Machine-learning estimates for known or invented materials

Ni3C(01-12)/RbAlF4(001) interface; ML-r2SCAN+rVV10 with HSE06 band edges (remark: this method failed a lab check); n-SBH 5.3 eV
Im-3m V(110) on Fm-3m MnS(100); ML-r2SCAN+rVV10 with HSE06 band edges (remark: this method failed a lab check); n-SBH 0.7 eV